ML estimates (not calculations).

With ML-DFT-r2SCAN, we obtain for Zr₅Zn₃In₂Si₃P₂ in I4̄m2, no. 119 a predicted band gap of 0.0 eV.
With ML-r2SCAN+U, we obtain for cuprous ferrite (CuFeO₂) in R3̄m, no. 166 (at 300 kelvin) an isotopically pure lattice thermal conductivity of 23 W/(m K).
Calculations on amorphous Zn65In27W8 oxide with ML-r2SCAN+rVV10 (remark: a learned potential made the glass) yield a Young's modulus of 93 GPa.
With ML-HSE06 on a learned potential's paths, we obtain for F migration by the vacancy mechanism in SrAg2F8 in I422 (charge: -1, path: the easiest) a migration barrier of 0.5 eV.
Calculations on a Ca self-interstitial in K₁₄Ca₂O₉ in P3̄, no. 147 (under the most favorable growth conditions for the defect) with ML-r2SCAN with HSE06 band edges (remark: further charges may be stable) yield a formation energy with Fermi level in mid gap of 0.8 eV.
Calculations on SnIrS in P2₁/c, no. 14 with ML-DFT-r2SCAN yield a mean electron mass of 1.0 m_e.
Calculations on Pd₂Cu₉Au in P4/mmm, no. 123 with ML-DFT-r2SCAN yield a predicted band gap of 0.0 eV.
Calculations on the neutral Nb vacancy in Nb₃Ni₂Si₃ in Cmcm, no. 63 (under niobium-rich conditions) with ML-DFT-r2SCAN yield a defect formation energy of 3.1 eV.
With ML-r2SCAN+rVV10 with HSE06 band edges, we obtain for the tungsten(110)/lanthanum phosphate (001) interface an electron barrier of 3.0 eV.
Calculations on Ca₅Nd₃F₁₉ in R3m, no. 160 with ML-DFT-HSE06 (remark: 4f levels left out) yield a predicted band gap of 9.0 eV.
With ML-DFT-r2SCAN, we obtain for Al₂TeO₆ in Pnnm, no. 58 an electronic permittivity of 3.4.
Calculations on the P6₃mc aluminum nitride (101̄0)/Fm3̄m nickel(100) interface, lattice match 3 with ML-r2SCAN+rVV10 (remark: this method failed a lab check) yield a work of separation of 3.0 J/m².
With ML-DFT-r2SCAN, we obtain for amorphous Ag33Al27Mg21P19 oxide (remark: a learned potential made the glass) a static dielectric constant of 9.
With ML-DFT-r2SCAN, we obtain for amorphous La54Si23Al23 oxynitride with 20% N (remark: a learned potential made the glass) a predicted gap with tail states of 3.2 eV.
With ML-DFT-HSE06, we obtain for Y-site Zr in yttrium carbodiimide (Y₂(CN₂)₃) in R3̄c, no. 167 (remark: further charges may be stable) a transition level above valence band (+1/0) of 3.9 eV.
With ML-r2SCAN+rVV10, we obtain for the R3̄m PdCoO₂(011̄2)/Fm3̄m thorium(111) interface, lattice match 4 (remark: this method failed a lab check) a work of separation of 3.9 J/m².